Machine-learning estimates, not calculations

surrogate HSE06 predicts that a vacancy on the La site next to an extra, interstitial Cu atom in rhombohedral LaAlO3 (remark: shallow levels aren't counted) has a distance of the +1/0 level below the conduction band of 4.92 eV.
estimated HSE06 gives N on O's site next to interstitial F in rutile SnO2 (remark: shallow levels aren't counted) a E_C − ε(+5/+4) of 2.63 eV.